{"formula": "indium(101) bonded to tin dioxide (110)", "xc": "ML-r2SCAN+rVV10 with HSE06 band edges", "Schottky barrier Φ_n [eV]": -0.49}
{"formula": "Ca₄P₂O(001) on a strontium tungstate (001) substrate, coincidence cell 2", "xc": "ML-r2SCAN+rVV10 with HSE06 band edges", "valence band lineup (Ca₄P₂O measured from SrWO₄) [eV]": 4.30}
{"formula": "palladium(110)/ML germanium monosulfide junction", "xc": "ML-r2SCAN+rVV10", "work per unit area to rigidly separate the interface [J/m^2]": 3.46}
{"formula": "tetragonal ordered Hf₀.₅Zr₁.₅P", "sg": "#123", "xc": "ML-r²SCAN", "bare plasma frequency ω_pl [eV]": 3.81}
{"formula": "melt-quenched amorphous WO₃–Al₂O₃ (80.2 mol% WO₃, 19.8 mol% Al₂O₃)", "xc": "ML-r²SCAN", "remark": "a learned potential made the glass", "DC dielectric constant": 7.9}
{"formula": "zirconium monosulfide (001)/gallium(III) selenide (010) Schottky contact", "xc": "ML-r2SCAN+rVV10 with HSE06 band edges", "remark": "this method failed a lab check", "Schottky barrier Φ_n [eV]": 0.70}
{"formula": "triclinic Ac2 Ba1 O8 Si2", "sg": "#2", "xc": "ML-r²SCAN", "high-frequency dielectric constant ε_∞": 3.37}
{"formula": "Mg2Sn2Sb2AsP", "sg": "P4/mmm", "case": "neutral Mg vacancy, Mg-rich", "xc": "ML-r2SCAN+rVV10", "energy of formation [eV]": 2.12}